Surrogate-model predictions

ML-DFT-HSE06 gives O_N–Ta_Al in w-AlN (remark: shallow levels aren't counted) a transition level below conduction band (+1/0) of 1.22 eV.
surrogate DFT-HSE06 predicts that Si_N–Fe_i in beta-Si3N4 (P6_3/m, no. 176) (remark: shallow levels aren't counted) has a transition level below conduction band (-2/-3) of 0.21 eV.
ML-DFT-HSE06 gives Nb_Al–Ta_Al in alpha-Al2O3 (R-3c, no. 167) (remark: shallow levels aren't counted) a transition level below conduction band (+2/+1) of 3.71 eV.
surrogate DFT-HSE06 gives Nb_Ga–S_O in monoclinic Ga2O3 (remark: shallow levels aren't counted) a transition level below conduction band (+4/+2) of 3.06 eV.
surrogate DFT-HSE06 gives F_O–Cr_i in rutile SnO2 (P4_2/mnm, no. 136) (remark: shallow levels aren't counted) a transition level below conduction band (+3/+2) of 0.89 eV.
ML-DFT-HSE06 predicts that Br_Te–Sc_Cd in zinc-blende CdTe (remark: shallow levels aren't counted) has a transition level below conduction band (+2/0) of 0.13 eV.
surrogate DFT-HSE06 predicts that I_Se–K_i in zinc-blende ZnSe (F-43m, no. 216) (remark: shallow levels aren't counted) has a transition level below conduction band (+2/0) of 0.04 eV.
estimated DFT-HSE06 gives interstitial C next to interstitial O in bixbyite In2O3 (Ia-3) (remark: shallow levels aren't counted) a transition level below conduction band (+4/+2) of 1.73 eV.
ML-estimated DFT-HSE06 predicts that Cl_i–Cl_i in hexagonal GaN (remark: shallow levels aren't counted) has a transition level below conduction band (-1/-2) of 0.08 eV.
ML-DFT-HSE06 gives Si on Ge's site next to interstitial N in diamond-cubic Ge (Fd-3m) (remark: shallow levels aren't counted) a transition level below conduction band (0/-1) of 0.26 eV.
ML-predicted DFT-HSE06 gives Zr on Be's site next to a vacancy of O in wurtzite BeO (P63mc) (remark: shallow levels aren't counted) a transition level below conduction band (-2/-3) of 0.6 eV.
estimated DFT-HSE06 gives Ga on Zr's site next to interstitial Li in monoclinic ZrO2 (P21/c) (remark: shallow levels aren't counted) a transition level below conduction band (+1/0) of 4.64 eV.
surrogate DFT-HSE06 gives F_As–Mg_Ga in zinc-blende GaAs (remark: shallow levels aren't counted) a transition level below conduction band (+1/0) of 0.4 eV.
ML-estimated DFT-HSE06 predicts that C_Hf–Sn_Si in hafnon (HfSiO4) (remark: shallow levels aren't counted) has a transition level below conduction band (+2/+1) of 6.84 eV.
surrogate DFT-HSE06 gives F_O–S_O in hexagonal La2O3 (P-3m1, no. 164) (remark: shallow levels aren't counted) a transition level below conduction band (+1/-1) of 0.41 eV.